Surrogate-model predictions

{"compound": "orthorhombic Ti₉Se₂(100)/trigonal SiO₂(101̄0) interface", "method": "estimated r²SCAN+rVV10", "remark": "this method failed a lab check: work of separation", "interface separation energy [J m⁻²]": 3.43}
{"compound": "Fd-3m PrPt2(110) on Fm-3m Cu(100)", "method": "estimated r²SCAN+rVV10", "interface separation energy [J m⁻²]": 3.02}
{"compound": "cubic YPt₂(110)/cubic GaAs(110) interface", "method": "estimated r²SCAN+rVV10", "remark": "this method failed a lab check: work of separation", "interface separation energy [J m⁻²]": 1.69}
{"compound": "rhombohedral MgTiO₃(0001)/orthorhombic MgB₄(100) interface", "method": "estimated r²SCAN+rVV10", "interface separation energy [J m⁻²]": 1.41}
{"compound": "tetragonal CoPt(100)/rhombohedral B₁₃C₂(011̄5) interface", "method": "estimated r²SCAN+rVV10", "interface separation energy [J m⁻²]": 3.73}
{"compound": "hexagonal Ru(101̄1)/trigonal Ta₂N(0001) interface", "method": "estimated r²SCAN+rVV10", "interface separation energy [J m⁻²]": 6.91}
{"compound": "orthorhombic BaPd(010)/hexagonal Lu(0001) interface", "method": "estimated r²SCAN+rVV10", "interface separation energy [J m⁻²]": 1.69}
{"compound": "tetragonal NbAs(103)/orthorhombic PtGe₂(010) interface", "method": "estimated r²SCAN+rVV10", "interface separation energy [J m⁻²]": 1.67}
{"compound": "cubic Nb₃Au(100)/orthorhombic ZrTe₅(010) interface", "method": "estimated r²SCAN+rVV10", "interface separation energy [J m⁻²]": 1.94}
{"compound": "cubic Pt(110)/rhombohedral NaLuS₂(101̄4) interface", "method": "estimated r²SCAN+rVV10", "remark": "this method failed a lab check: work of separation", "interface separation energy [J m⁻²]": 2.14}
{"compound": "Pm-3m BaSnO3(100) on Fd-3m C(111)", "method": "estimated r²SCAN+rVV10", "interface separation energy [J m⁻²]": 3.15}
{"compound": "Pnma YF3(010) on C2/c BiVO4(11-1)", "method": "estimated r²SCAN+rVV10", "interface separation energy [J m⁻²]": 0.32}
{"compound": "hexagonal WS₂(0001)/rhombohedral Fe₂O₃(0001) interface", "method": "estimated r²SCAN+rVV10", "interface separation energy [J m⁻²]": 0.41}
{"compound": "rhombohedral Pt₃Te₄(0001)/cubic V₃Ge(111) interface", "method": "estimated r²SCAN+rVV10", "interface separation energy [J m⁻²]": 2.6}
{"compound": "C2/m Nb6C5(11-1) on Pm-3m PrCd(111)", "method": "estimated r²SCAN+rVV10", "interface separation energy [J m⁻²]": 2.94}
{"compound": "Cu(001) coating on YSi(010)", "method": "estimated r²SCAN+rVV10", "remark": "this method has passed no lab check, and failed one on pairs that react", "work of interfacial separation per unit area [J m⁻²]": 2.25}